Estimates, from a fitted model

Columns: ML-estimated Debye temperature [K]; ML-estimated volume per atom [Å³]; ML-estimated enthalpy of formation [eV/at.]; ML-estimated thermal conductivity [W/(m K)]; ML-estimated elastic modulus [GPa]
Pt3InAg, 236 16.12 -0.29 42.5 165
YCuN2, 432 12.61 -0.85 17.4 181
Sn5RhAu, 207 22.6 -0.28 19.3 86
Nb0.58V0.42, 293 16.44 -0.04 21.1 98
CaGaB, 437 18.05 -0.38 23.2 122
CsTl2PdBrCl4, 122 31.4 -1.18 0.429 17.8
SrInAu, 191 26.1 -0.63 18.2 62
Mn3As (I-4, no. 82), 337 13.87 -0.25 3.85 125
LuMn2O20, 233 15.66 -0.77 2.33 24.7
TbVP4, 494 16.54 -0.88 5.4 188
In3HfSb5, 209 26.6 -0.29 10.9 75
Be3Si2Te6 (P-31c, no. 163), 205 25.9 -0.33 4.31 45.5
Ti5Pd3 (P6_3/mcm, no. 193), 311 16.00 -0.45 13.5 140
Na2SiHgO4, 320 13.37 -2.08 2.15 69
LiScTiS4, 370 19.25 -1.74 1.42 73
AgAs2, 215 20.9 0.01 3.97 63
CaNdNiO4, 432 12.17 -2.71 2.83 163
Zn3Bi2, 158 25.7 -0.02 1.81 40.1
LuO6Al6, 583 11.91 -2.84 9.4 199
LaAgB2, 349 16.10 -0.33 18.8 134
CsTaS2O7, 250 16.54 -2.06 1.81 43.7
InS2, 248 22.3 -0.58 2.35 60
CeTiPN3, 524 12.52 -1.46 4.30 243
CaBi, 170 32.3 -0.88 24.8 49.0